Estimated by a model fitted to DFT

estimated HSE gives the complex formed by an yttrium-on-hafnium substitution and a scandium-on-hafnium substitution (Y_Hf–Sc_Hf) in HfZrO₄ (space group Pc, No. 7) (alloy with ordered site occupancy) (remark: shallow levels aren't counted) a transition level above valence band (0/-2) of 1.18 eV.
ML-HSE predicts that the complex formed by a calcium-on-hafnium substitution and a beryllium-on-hafnium substitution (Ca_Hf–Be_Hf) in monoclinic HfO₂ (remark: shallow levels aren't counted) has a transition level above valence band (+1/0) of 0.6 eV.
ML-HSE gives the complex formed by a nitrogen interstitial and a copper-on-gallium substitution (Nᵢ–Cu_Ga) in cubic GaAs (remark: shallow levels aren't counted) a transition level above valence band (0/-1) of 0.23 eV.
estimated HSE predicts that the complex formed by a tin-on-lanthanum substitution and a manganese-on-aluminum substitution (Sn_La–Mn_Al) in rhombohedral LaAlO₃ (space group R3̄c, No. 167) (remark: shallow levels aren't counted) has a transition level above valence band (0/-2) of 4 eV.
ML-HSE predicts that the complex formed by a nitrogen-on-phosphorus substitution and an arsenic-on-indium substitution (N_P–As_In) in zinc-blende InP (remark: shallow levels aren't counted) has a transition level above valence band (+2/+1) of 0.27 eV.
ML-predicted HSE predicts that the complex formed by a tellurium-on-oxygen substitution and an aluminum-on-indium substitution (Te_O–Al_In) in InGaZnO₄ (space group P2/m, No. 10) (alloy with ordered site occupancy) (remark: shallow levels aren't counted) has a transition level above valence band (+4/+2) of 0.53 eV.
ML-estimated HSE predicts that C on O's site next to interstitial Mn in monoclinic ZrO2 (space group P21/c) (remark: shallow levels aren't counted) has a transition level above valence band (0/-1) of 3.29 eV.
estimated HSE predicts that Pd on Si's site next to interstitial K in diamond cubic Si (space group Fd-3m) (remark: shallow levels aren't counted) has a transition level above valence band (+1/0) of 0.54 eV.
ML-HSE predicts that the complex formed by a native gallium interstitial and a germanium-on-gallium substitution (Gaᵢ–Ge_Ga) in beta-Ga₂O₃ (remark: shallow levels aren't counted) has a transition level above valence band (+2/0) of 4 eV.
surrogate HSE predicts that Sn on Si's site next to Sn on Si's site in α-quartz SiO2 (space group P3221) (remark: shallow levels aren't counted) has a transition level above valence band (0/-1) of 5.94 eV.
ML-estimated HSE predicts that the complex formed by a sodium interstitial and an oxygen-on-phosphorus substitution (Naᵢ–O_P) in 3C-GaP (remark: shallow levels aren't counted) has a transition level above valence band (+2/0) of 0.82 eV.
ML-HSE predicts that the complex formed by a gallium-on-silicon substitution and a boron-on-silicon substitution (Ga_Si–B_Si) in beta-Si₃N₄ (remark: shallow levels aren't counted) has a transition level above valence band (0/-1) of 0.88 eV.